Calculated results with some random noise added

compound & space group & system & method & remark & result \\
\hline
wurtzite gallium nitride & P6$_{3}$mc & interstitial cobalt diffusion, q=+1, unpaired electrons: 2 & approximate r²SCAN & - & migration energy barrier E$_{m}$ parallel to the (0 0 1) plane 0.87 eV \\
alpha-quartz silica & P3$_{2}$21 & vacancy–nitrogen complex ($\mathrm{V_{O}}$–$\mathrm{N_{O}}$) & approximate HSE & N_O–v_O(+1) has rearranged away from the named sites; N_O–v_O(0) has rearranged away from the named sites & (+/0) level relative to the valence band maximum 3.29 eV \\
Si & Fd-3m & B migration by the vacancy mechanism, diamond-cubic, on Si's site, paired with a vacancy of Si, charge -1, unpaired electrons: 2 & approximate r²SCAN & - & energy barrier for three-dimensional migration 2.32 eV \\
4H-silicon carbide & - & germanium–boron complex ($\mathrm{Ge_{Si}}$–$\mathrm{B_{Si}}$) & approximate HSE & - & binding energy E$_{b}$ for p-type limit, E$_{F}$ = E$_{v}$ (positive means attraction) 0.08 eV \\
ordered Hf$_{0.5}$Zr$_{0.5}$O$_{2}$ & Pc & strontium–strontium complex ($\mathrm{Sr_{Hf}}$–$\mathrm{Sr_{Hf}}$), alloy in an ordered configuration & approximate HSE & the host may rearrange around Sr_Hf–Sr_Hf(0) & (0/2−) level relative to the valence band maximum 1.29 eV \\
monoclinic hafnium oxide & P2$_{1}$/c & zirconium–magnesium complex ($\mathrm{Zr_{Hf}}$–$\mathrm{Mg_{Hf}}$) & approximate HSE & - & binding energy E$_{b}$ for neutral pair from neutral constituents (positive means attraction) 0.5 eV \\
TiO2 & I41/amd & Ru migration by the interstitial mechanism, anatase, charge +4, unpaired electrons: 2 & approximate r²SCAN & - & energy barrier for three-dimensional migration 1.25 eV \\
beta-Ga2O3 & C2/m & In on Ga's site next to S on O's site & approximate HSE & - & binding energy E$_{b}$ for neutral pair from neutral constituents (positive means attraction) -0.06 eV \\
wurtzite beryllium oxide & P6$_{3}$mc & interstitial calcium diffusion, q=+2 & approximate HSE & r2SCAN's barrier changed by +0.30 eV from the smaller supercell to the larger, so it may not be converged in the cell's size & migration energy barrier E$_{m}$ parallel to the (0 0 1) plane 1.74 eV \\
zircon-type hafnium silicate & I4$_{1}$/amd & interstitial bromine diffusion, q=+1 & approximate r²SCAN & - & migration energy along [0 0 1] 0.5 eV \\
θ-alumina & C2/m & fluorine–fluorine complex ($\mathrm{F_{O}}$–$\mathrm{F_{O}}$) & approximate HSE & - & binding energy E$_{b}$ for neutral pair from neutral constituents (positive means attraction) 1.25 eV \\
monoclinic zirconia & - & hydrogen–niobium complex ($\mathrm{H_{i}}$–$\mathrm{Nb_{Zr}}$) & approximate HSE & - & (+/0) level relative to the valence band maximum 3.76 eV \\